Estimates, from a fitted model

For each compound: ML-estimated thermal conductivity κ [W/m·K]; ML-estimated formation enthalpy [eV/atom]; ML-estimated characteristic Debye temperature [K]; ML-estimated bulk modulus [GPa]; ML-estimated Young's modulus [GPa]
Ag2HgSnS4 | 0.72 -0.30 183 49.3 39.6
copper iron chromium oxide CuFe₁.₉₈Cr₀.₀₂O₄ | 6.3 -1.48 486 156 161
rhodium oxide RhO₃ | 9.9 -0.54 452 100 159
Nd₄Hf₃Gd₉O₃₀Au₃ | 1.69 -3.29 364 148 174
intermetallic Ca₂.₁Sm₁.₉Bi₃ | 1.78 -1.04 180 47.3 65
DyTlGeSe4 | 0.60 -1.00 171 30.7 39.5
LiMn₄NbP₄O₁₇ | 2.25 -2.51 499 92 112
LaON | 3.76 -2.41 371 126 146